- Ga₃PrO₆(010) slab (space group P1̄): an ML model of the study of adsorption in HSE06+D4 (starting from r2SCAN's structures) adsorption energy of OH by HSE06+D4 2.15 eV
- Al₂Ag₄V₃(011̄2) slab (space group P3̄m1): ML-r2SCAN meta-GGA adsorption energy of H by r2SCAN -0.71 eV
- Mo₈Cu₂ZnAl₄S₂₁(112) slab (space group P4̄): ML-RPBE adsorption energy of CO by RPBE -1.17 eV
- Cs2PbBr6 (space group Fm-3m), (110) surface: an ML model of the study of adsorption in HSE06 (starting from r2SCAN+rVV10's structures) adsorption energy of CO by HSE06 -0.03 eV